Machine-learning estimates, not calculations

Compound & Method & Remark & Work of separation W$_{sep}$ [J/m2] \\
\hline
C2/m NbSb$_2$(10$\bar{1}$) on a Fd$\bar{3}$m LaRh$_2$(111) substrate & ML-r2SCAN+rVV10 & - & 2.2 \\
R-3m LaCuO2(11-20) on Fd-3m Ge(110) & ML-r2SCAN+rVV10 & - & 0.9 \\
P63/mmc Ru(0001) on Fd-3m Ti2C(111) & ML-r2SCAN+rVV10 & - & 5.7 \\
P4$_2$/n Hf$_3$Ge(110) on an I4$_1$/a AgTcO$_4$(001) substrate & ML-r2SCAN+rVV10 & this method failed a lab check: work of separation & 6 \\
Pm$\bar{3}$m SrTl(111) on a P$\bar{3}$m1 Ba$_5$Ta$_4$O$_{15}$(0001) substrate & ML-r2SCAN+rVV10 & this method failed a lab check: work of separation & 1.5 \\
Cm ScAl3N4(010) [wurtzite (11-20)] on R-3m SnSb2Te4(0001) & ML-r2SCAN+rVV10 & - & 0.5 \\
Fdd2 Ba3P4(110) on Pnma PbBi2S4(001) & ML-r2SCAN+rVV10 & - & 0.9 \\
Pnnm CrB4(101) on Pnma SrRuO3(010) & ML-r2SCAN+rVV10 & - & 3.2 \\
Fm$\bar{3}$m Ir(100) on a Fm$\bar{3}$m ScS(100) substrate & ML-r2SCAN+rVV10 & - & 3.2 \\
P$\bar{3}$1m Ta$_2$N(10$\bar{1}$0) on a P6$_3$/mmc Zn(0001) substrate & ML-r2SCAN+rVV10 & - & 2.7 \\
Pm$\bar{3}$m YbIn(100) on an Imm2 Cu$_2$SnTe$_3$(010) substrate & ML-r2SCAN+rVV10 & - & 1.8 \\
Al3Sc(111) on HfSiO4(100) (zircon structure) & ML-r2SCAN+rVV10 & this method failed a lab check: a work of adhesion's change between two substrates & 1 \\
P4/mmm TiAl(001) on P63/mcm Zr5Al3C(10-10) & ML-r2SCAN+rVV10 & - & 4 \\
P4/mmm CuAu(110) on a P6/mmm MgB$_2$(10$\bar{1}$1) substrate & ML-r2SCAN+rVV10 & - & 2.4 \\
C2/c Nb$_2$O$_5$(001) on an I4$_1$/amd CaCrO$_4$(100) substrate & ML-r2SCAN+rVV10 & - & 1 \\
Pm$\bar{3}$m RuAl(100) on a P$\bar{3}$m1 Nd$_2$O$_2$Se(0001) substrate & ML-r2SCAN+rVV10 & this method failed a lab check: work of separation & 2.3 \\
P4$_2$/mnm GeO$_2$(100) on a Cmc2$_1$ BaZnF$_4$(010) substrate & ML-r2SCAN+rVV10 & - & 0.8 \\
Fm$\bar{3}$m Ir(111) on an Im$\bar{3}$m Li(111) substrate & ML-r2SCAN+rVV10 & - & 3.5 \\
P6$_3$mc ZnO(0001)B on a Pnnm RuAs$_2$(001) substrate & ML-r2SCAN+rVV10 & - & 2.3 \\
P6$_3$/mmc CuS(0001) on a P$\bar{3}$m1 ZrS$_2$(0001) substrate & ML-r2SCAN+rVV10 & this method failed a lab check: work of separation & 1.1 \\
P42/nmc HfO2(101) on P63mc InN(0001)B & ML-r2SCAN+rVV10 & - & 2.6 \\
Cmc2$_1$ WP$_2$(010) on a P4/mmm CuAu(101) substrate & ML-r2SCAN+rVV10 & - & 1.7 \\
P6$_3$/mmc TlInS$_2$(0001) on a Pbam Pb$_3$O$_4$(110) substrate & ML-r2SCAN+rVV10 & - & 0.3 \\
Fm$\bar{3}$m Pd(110) on a Pmmn RuB$_2$(110) substrate & ML-r2SCAN+rVV10 & - & 4.1 \\
Ia-3 Dy2O3(110) on F-43m ZnTe(110) & ML-r2SCAN+rVV10 & - & 0.5 \\
Fm-3m Au(100) on Fd-3m Mg2GeO4(111) & ML-r2SCAN+rVV10 & this method failed a lab check: work of separation & 1.4 \\
Fm-3m Pd(111) on Fm-3m LiBr(110) & ML-r2SCAN+rVV10 & this method failed a lab check: work of separation & 0.7 \\
R-3m Sb(0001) on P63/mmc Ru(10-10) & ML-r2SCAN+rVV10 & - & 2.4 \\
Pnma Ni$_2$Si(001) on a F$\bar{4}$3m GaSb(100) substrate & ML-r2SCAN+rVV10 & this method failed a lab check: work of separation & 1.9 \\
Pm-3m LuPd(100) on R-3 Mo3Te4(01-12) & ML-r2SCAN+rVV10 & - & 1.8 \\
C2/m Nb$_6$C$_5$(021) on a Pmmn TaNi$_3$(100) substrate & ML-r2SCAN+rVV10 & - & 3.7 \\
Pm-3m TlBr(110) on Pnma SrHfO3(010) & ML-r2SCAN+rVV10 & - & 0.8 \\